Learned estimates of DFT results for possibly hypothetical materials (not calculations).

[ML-DFT (r2SCAN)] tetragonal SnNi2Si2(001) surface (I4/mmm, No. 139): work function = 4.35 eV
[ML-DFT (r2SCAN)] tetragonal ZrNbCa(001) surface (P4/nmm, No. 129): work function = 2.86 eV
[ML-DFT (r2SCAN)] Ba12Hf8Al5In3Si20 (R-3m), (11-20) surface: work function = 3.06 eV
[ML-DFT (r2SCAN)] hexagonal W4PtC3(20-21) surface (P-6m2, No. 187): work function = 4.76 eV
[ML-DFT (r2SCAN)] monoclinic PdZr2N3(100) surface (P21/m, No. 11): work function = 4.74 eV
[ML-DFT (r2SCAN)] cubic TiCo(100) surface (Pm-3m, No. 221): work function = 4.00 eV
[ML-DFT (r2SCAN)] cubic CeB12(110) surface (Fm-3m, No. 225): work function = 3.75 eV
[ML-r2SCAN+rVV10] monoclinic Ba6Pd2Cu(100) surface (C2/m, No. 12): work function = 2.54 eV